Task: estimate the ML-HSE06 result for AgNpO$_4$ [Cmce].
Answer: estimated band gap E$_g$ 1.56 eV

Q: What does ML-HSE06 give for Cs$_2$GeO$_3$ [Cmce]?
A: The estimated band gap E$_g$ is 5.08 eV.

Task: estimate the ML-HSE06 result for Zr$_2$Sb$_3$Au$_5$S$_{10}$ [C2/c].
Answer: estimated band gap E$_g$ 1.71 eV

Q: What does ML-HSE06 give for CaVO(CoO4) [C2/c]?
A: The estimated band gap E$_g$ is 2.55 eV.

Q: What does ML-HSE06 give for PuI2Br [Immm]?
A: The estimated band gap E$_g$ is 2.53 eV.

Task: estimate the ML-HSE06 result for Mn$_2$RuSe$_4$ [I$\bar{4}$2m].
Answer: estimated band gap E$_g$ 0.23 eV

Task: estimate the ML-HSE06 result for AlSeCl7 [P1].
Answer: estimated band gap E$_g$ 4.05 eV

Q: What does ML-HSE06 give for CsHSe$_3$ [P31m]?
A: The estimated band gap E$_g$ is 2.08 eV.